GeS (100) (Pnma) contacted by MoO2 (10-1) (P21/c); ML-r2SCAN+rVV10 with HSE06 band edges (remark: this method failed a lab check); Schottky barrier to the conduction band: 1.5 eV
BN (110) (F-43m) contacted by Co2Al9 (001) (P21/c); ML-r2SCAN+rVV10 with HSE06 band edges (remark: this method failed a lab check); Schottky barrier to the conduction band: 2.8 eV
Fm-3m Pd(111) on Fd-3m ZnGa2O4(100); ML-r2SCAN+rVV10 with HSE06 band edges (remark: this method failed a lab check); Schottky barrier to the conduction band: 1.1 eV
SnO2 (101) (P42/mnm) contacted by Co2Si (101) (Pnma); ML-r2SCAN+rVV10 with HSE06 band edges (remark: this method failed a lab check); Schottky barrier to the conduction band: -0.1 eV
BaSnF6 (11-20) (R-3) contacted by Ta5N6 (0001) (P63/mcm); ML-r2SCAN+rVV10 with HSE06 band edges (remark: this method failed a lab check); Schottky barrier to the conduction band: 0.6 eV
Fm-3m Fe3Si(111) on P42/mnm NiF2(101); ML-r2SCAN+rVV10 with HSE06 band edges (remark: this method failed a lab check); Schottky barrier to the conduction band: 2.5 eV
BiAlO3 (11-20) (R3c) contacted by WN (0001) (P-6m2); ML-r2SCAN+rVV10 with HSE06 band edges (remark: this method failed a lab check); Schottky barrier to the conduction band: 1.0 eV
Im-3m Na(100) on P63/mmc Li3As(10-10), fit 3; ML-r2SCAN+rVV10 with HSE06 band edges (remark: this method failed a lab check); Schottky barrier to the conduction band: -0.2 eV
P4132 Nb3Al2C(110) on Fm-3m Na2O(110), fit 4; ML-r2SCAN+rVV10 with HSE06 band edges (remark: this method failed a lab check); Schottky barrier to the conduction band: 0.1 eV
P63/mmc Ru(10-10) on P63mc GaN(10-10); ML-r2SCAN+rVV10 with HSE06 band edges (remark: this method failed a lab check); Schottky barrier to the conduction band: 1.4 eV
MgCN2 (01-12) (R-3m) contacted by Ta2C (0001) (P-3m1); ML-r2SCAN+rVV10 with HSE06 band edges (remark: this method failed a lab check); Schottky barrier to the conduction band: 1.9 eV
Fm-3m PrH2(111) on Pm-3m Sr3BiN(110); ML-r2SCAN+rVV10 with HSE06 band edges (remark: this method failed a lab check; 4f levels left out); Schottky barrier to the conduction band: 0.5 eV
NaF (100) (Fm-3m) contacted by CuAl2 (110) (I4/mcm); ML-r2SCAN+rVV10 with HSE06 band edges (remark: this method failed a lab check); Schottky barrier to the conduction band: 2.4 eV
Ba2CaWO6 (112) (I4/m) contacted by FeRh (110) (Pm-3m); ML-r2SCAN+rVV10 with HSE06 band edges (remark: this method failed a lab check); Schottky barrier to the conduction band: 0.7 eV
P63/mmc Mg(10-10) on F-43m AlP(100); ML-r2SCAN+rVV10 with HSE06 band edges (remark: this method failed a lab check); Schottky barrier to the conduction band: 0.7 eV
Pm-3m SrMg(111) on P63mc AlN(10-10); ML-r2SCAN+rVV10 with HSE06 band edges (remark: this method failed a lab check); Schottky barrier to the conduction band: 2.5 eV